Within ML-r²SCAN, amorphous SiO2/HfO2 with an oxide layer of 75% Ca and 25% Ag (remark: a learned potential made the glass; this method failed a lab check; the HfO2 is largely crystalline) is found to have a ΔV_th of -1.034 V.
Within ML-r²SCAN, the (001) surface of Zr4N5 (space group I4/m) is found to have a surface energy σ of 1.30 J/m².
Within ML-r²SCAN, the (01-11) surface of Ba4TlHS2F5 (space group P-3m1) is found to have a VBM depth below vacuum of 3.83 eV.
Ga2AsP(001) with a ScP overlayer was studied in ML-r²SCAN, where its interfacial energy γ equals 0.88 J/m².
BL NbPt2Te3 was studied in ML-r²SCAN+rVV10 (remark: this method failed a lab check), where its interlayer separation energy equals 0.396 J/m².
Within ML-r²SCAN+rVV10, amorphous Ti58Bi29La13 oxide (remark: a learned potential made the glass) is found to have a Young's modulus E of 89 GPa.
Nd2Ti2O7 (space group Fmm2) (temperature: 300) was studied in ML-r²SCAN, where its directionally averaged lattice thermal conductivity κ_l at 300 K for a monoisotopic composition (Peierls–Boltzmann equation, r2SCAN) equals 2.62 W/m·K.
Within ML-r²SCAN+rVV10, phosphorene monolayer on a Td-MoTe2 electrode is found to have a work of separation without relaxation of 0.30 J/m².
Within ML-r²SCAN+rVV10, the NaTaO3(010)/CuAu(101) interface (remark: this method failed a lab check) is found to have a work of separation (WoS) of 0.59 J/m².
Within ML-r²SCAN, a neutral B vacancy in B4O3N2 (space group Fmm2) (B-rich) is found to have an E_f of 9.06 eV.
Within ML-r²SCAN+rVV10, Ir(001) on ZrSi2(001) (C49 structure) (remark: this method failed a lab check) is found to have a work of separation (WoS) of 5.31 J/m².
Within ML-r²SCAN, NiRh3Cu4 (space group C2/m) is found to have a bulk elastic modulus of 203 GPa.
Within ML-r²SCAN, Hf2CrIr3 (space group P63/mmc) is found to have a bulk elastic modulus of 237 GPa.
the interface of GaAs0.25Sb0.75 with InP, (001) orientation, at the in-plane lattice constant of InP was studied in ML-HSE06 + spin-orbit coupling (remark: this method failed a lab check), where its conduction band offset of the second layer with respect to the first layer equals -0.31 eV.
Within ML-r²SCAN+rVV10, Ca6Y6Pb4S19 (space group P-4m2) is found to have a bulk elastic modulus of 69 GPa.
Within ML-r²SCAN, SrPd3O4 (space group Pm-3n) is found to have a Drude plasma frequency of 1.02 eV.